# Surrogate-model predictions for materials that may not exist (not simulated directly)

With ML-r2SCAN+rVV10 with HSE06 band edges, we obtain for P-31m Ta2N(10-10) on R-3c SO3(0001), fit 2 (remark: this method failed a lab check) a Schottky barrier Φn of 1.07 eV.
Calculations on a TaSi2(10-11) [P6_422]/CdTe(110) [F-43m] Schottky contact with ML-r2SCAN+rVV10 with HSE06 band edges (remark: this method failed a lab check) yield a Schottky barrier Φn of 0.16 eV.
With ML-r2SCAN+rVV10 with HSE06 band edges, we obtain for Pmmn Ag3Sn(001) on Fm-3m PbS(110) (remark: this method failed a lab check) a Schottky barrier Φn of -0.14 eV.
Calculations on a ZrB2(10-11) [P6/mmm]/Cu3NbSe4(110) [P-43m] Schottky contact with ML-r2SCAN+rVV10 with HSE06 band edges (remark: this method failed a lab check) yield a Schottky barrier Φn of 0.85 eV.
With ML-r2SCAN+rVV10 with HSE06 band edges, we obtain for a Cu(111) [Fm-3m]/Ba3TiS5(001) [I4/mcm] Schottky contact (remark: this method failed a lab check) a Schottky barrier Φn of 0.63 eV.
With ML-r2SCAN+rVV10 with HSE06 band edges, we obtain for a CuTe(001) [Pmmn]/AgBr(111) [Fm-3m] Schottky contact (remark: this method failed a lab check) a Schottky barrier Φn of 1.33 eV.
Calculations on an YIr2(100) [Fd-3m]/LaSF(101) [P4/nmm] Schottky contact, fit 3 with ML-r2SCAN+rVV10 with HSE06 band edges (remark: this method failed a lab check) yield a Schottky barrier Φn of 0.02 eV.
Calculations on a Pd2Si(10-10) [P-62m]/La2O2Se(0001) [P-3m1] Schottky contact with ML-r2SCAN+rVV10 with HSE06 band edges (remark: this method failed a lab check) yield a Schottky barrier Φn of 1.43 eV.
With ML-r2SCAN+rVV10 with HSE06 band edges, we obtain for an YSi2(10-11) [P6/mmm]/InSe(0001) [P-6m2] Schottky contact (remark: this method failed a lab check) a Schottky barrier Φn of -0.30 eV.
With ML-r2SCAN+rVV10 with HSE06 band edges, we obtain for P213 CoSi(111) on P41212 MgAs4(100) (remark: this method failed a lab check) a Schottky barrier Φn of 0.89 eV.
Calculations on an InTe(100) [Fm-3m]/BaTe(100) [Fm-3m] Schottky contact with ML-r2SCAN+rVV10 with HSE06 band edges (remark: this method failed a lab check) yield a Schottky barrier Φn of 1.08 eV.
With ML-r2SCAN+rVV10 with HSE06 band edges, we obtain for a MoP2(010) [Cmc2_1]/AlPO4(10-10) [P3_121] Schottky contact, fit 2 (remark: this method failed a lab check) a Schottky barrier Φn of 1.45 eV.
With ML-r2SCAN+rVV10 with HSE06 band edges, we obtain for a ZrRu(100) [Pm-3m]/PbTiO3(100) [P4mm] Schottky contact (remark: this method failed a lab check) a Schottky barrier Φn of 0.27 eV.
Calculations on a NbGa3(101) [I4/mmm]/GaGeTe(0001) [R-3m] Schottky contact with ML-r2SCAN+rVV10 with HSE06 band edges (remark: this method failed a lab check) yield a Schottky barrier Φn of 0.33 eV.
Calculations on P63/mmc Lu(10-11) on Fd-3m C(110) with ML-r2SCAN+rVV10 with HSE06 band edges (remark: this method failed a lab check) yield a Schottky barrier Φn of 4.31 eV.
Calculations on a Ca(111) [Fm-3m]/SiC(110) [F-43m] Schottky contact with ML-r2SCAN+rVV10 with HSE06 band edges (remark: this method failed a lab check) yield a Schottky barrier Φn of 0.75 eV.